Calculated results with some random noise added

At the approximate HSE06 level, a complex of the O_i defect and Ge substituting for Si at nearest-neighbour separation in 4H-SiC shows a ε(0/-2) − E_V of 2.48 eV.

At the approximate HSE06 level, Ti on Hf's site next to a vacancy of O in HfO2 in Pca21 shows a transition level above valence band (+1/-1) of 4.72 eV.